ML estimates for real and hypothetical materials.

1. amorphous Si87Ta13 oxynitride with 39% N: ML-r2SCAN (remark: a learned potential made the glass) predicted electronic gap counting tail states 2.37 eV